Machine-learning estimates, not calculations

With ML-predicted HSE06, we obtain for a Re atom occupying an Al site next to substitutional Sn on the Al sublattice in α-Al2O3 a fixed-charge binding energy for Re_Al(+3) + Sn_Al(+1) → Re_Al–Sn_Al(+4) of -1.38 eV.

Calculations on a single Ge atom replacing Si with interstitial C as its nearest neighbour in α-quartz SiO2 with ML-predicted HSE06 (remark: shallow levels aren't counted) yield a position of the +2/+1 level above the VBM of 2.07 eV.

With ML-HSE06, we obtain for Zr replacing a Si atom beside an Al atom occupying a Si site in β-Si3N4 a Fermi-level-dependent binding energy at the conduction band's bottom of -0.94 eV.

Calculations on diffusing As interstitials, q = +1 in GeO2 in P42/mnm (rutile) with ML-r2SCAN yield a long-range migration barrier of 0.91 eV.